Approximate values: calculated results with some random noise added.

Turning to an amorphous Ti$_{0.50}$(Si,Ge)0.50 contact to Si$_{0.5}$Ge$_{0.5}$ with Ge replaced by S in the film (site 10 of wide sample 3, neighbors: 6 Ti, 1 Ge), the approximate r²SCAN (VASP, relaxed) change in electron Schottky barrier height amounts to -0.05 eV.
The approximate r²SCAN+rVV10 with HSE06 band edges data give the VBM of Sc$_{2}$O$_{3}$ relative to Ba$_{3}$In$_{2}$O$_{6}$ for cubic Sc$_{2}$O$_{3}$ (100)/tetragonal Ba$_{3}$In$_{2}$O$_{6}$ (001) as about -0.9 eV.
In approximate DFT-r2SCAN, the segregation energy normalized by the number of defects associated with the O-doped Cu Σ17(410) grain boundary (spacious substitutional site) is about -1.1 eV.
Approximate DFT-HSE06 | the $\mathrm{Ti_{Ga}}$–$\mathrm{Be_{Ga}}$ center in β-gallia | pairing energy (neutral pair from neutral constituents, positive = bound) | 2.87 eV
Method: approximate DFT-r2SCAN; property: [0 0 1] migration barrier; structure: Ta migration by the interstitial mechanism in HfSiO4 (I41/amd, zircon-type, charge +2, unpaired electrons: 1); value: 0.02 eV.
If you need the segregation energy from bulk In$_{0.5}$Ga$_{0.5}$P for Se substituting for As or P at the In$_{0.5}$Ga$_{0.5}$P/GaAs(001) interface (sheet concentration of 0.78×10¹⁴ atoms/cm²), approximate DFT-r2SCAN gives about -0.01 eV.
Density functional theory with approximate DFT-r2SCAN puts the minimum segregation energy for the Mn impurity in Co at T = 400 K at -0.53 eV.
The approximate DFT-HSE06 result for the (-1/-2) charge transition level below the CBM of the $\mathrm{V_{O}}$–$\mathrm{C_{Al}}$ center in corundum (aluminium oxide) (remark: C_Al–v_O(-1) can rearrange into a lower defect; C_Al–v_O(-2) can rearrange into a lower defect; C_Al–v_O can rearrange into a lower defect) is 2.0 eV.
Approximate DFT-r2SCAN segregation energy from bulk Si$_{0.5}$Ge$_{0.5}$ for magnesium substituted for germanium or silicon at the interface of Si$_{0.5}$Ge$_{0.5}$ grown on Si(110) (sheet concentration of 1.19×10¹⁴ atoms/cm²) (remark: another sort of site lies lower; the alloy is an ordered stand-in): -0.1 eV.
Approximate dielectric-dependent hybrid + SOC VBM of BiScO$_{3}$ relative to LaAl$_{0.25}$Sc$_{0.75}$O$_{3}$ for BiScO3/LaAl0.25Sc0.75O3 on K0.5Na0.5TaO3(001): 0.88 eV.
The CBM of SnS$_{2}$ relative to ZrNCl that approximate r²SCAN+rVV10 with HSE06 band edges assigns to a vertical SnS$_{2}$/ZrNCl heterostructure of monolayers is about -0.1 eV.
The approximate DFT-HSE06 migration barrier in all three dimensions for Sn migration by the interstitial mechanism in Ge (Fd-3m, diamond-cubic, charge 0) (remark: The lowest form's or the saddle's largest moves, in the smaller cell and then in HSE06, add up to over 0.8 Å, so HSE06's value is less sure) is about 0.97 eV.
